| Compound | Theory | Remark | Density [g/cm³] |
|---|---|---|---|
| amorphous Al70Ga20P10 oxide | ML-r2SCAN+rVV10 | a learned potential made the glass | 3.5 |
| FeNiB glass (atomic ratio Fe:Ni:B = 83:10:7) | ML-r²SCAN | a learned potential made the glass | 7.7 |